ML-r2SCAN+U gives Mg14SrMnO16 [P4/mmm] (remark: without LO-TO splitting) a highest zone-center phonon frequency of 671 cm-1.
ML-DFT (r2SCAN) predicts that scandium osmium silicide (ScOsSi) [No. 189] (remark: without LO-TO splitting) has a highest zone-center phonon frequency of 449 cm-1.